Q: What does ML-r²SCAN give for tetragonal BaCaAg$_{2}$Sb$_{2}$ (space group No. 123)?
A: The hole polaron binding is 7.5 meV.

Task: estimate the ML-r²SCAN result for BeTiGe2O7 (space group C2).
Answer: hole polaron binding 340 meV

Q: What does ML-r²SCAN give for tetragonal ZnGaAlSe$_{4}$ (space group No. 82)?
A: The hole polaron binding is 33 meV.

Task: estimate the ML-r²SCAN result for orthorhombic GeY$_{4}$O$_{7}$ (space group No. 40).
Answer: hole polaron binding 265 meV